# Values estimated by a neural network for possibly hypothetical materials (not calculations)

According to ML-r2SCAN+rVV10, Ac2INO in I-4m2 has a mean electron effective mass of 0.41 electron masses.
According to ML-r2SCAN+rVV10, C4H10Br2O2 in Pnma has a mean electron effective mass of 2.14 electron masses.
According to ML-r2SCAN+rVV10, without spin-orbit coupling, over all directions, MgNi2O12S3 in C222 has a mean electron effective mass of 21.7 electron masses.
At the ML-r2SCAN+rVV10 level, Br4H2KRb in I222 shows a mean electron effective mass of 0.40 electron masses.
According to ML-HSE06 with spin-orbit coupling where it matters, over all directions, CdGaSbSe3 in Cm has a mean electron effective mass of 0.242 electron masses.
According to ML-r2SCAN+rVV10, AlHSiSr in P3m1 has a mean electron effective mass of 0.37 electron masses.
According to ML-r2SCAN+rVV10, C8H7As3O2 in P-1 has a mean electron effective mass of 3.1 electron masses.
At the ML-r2SCAN+U level, CoO7Sr3Ta in Aea2 shows a mean electron effective mass of 0.58 electron masses.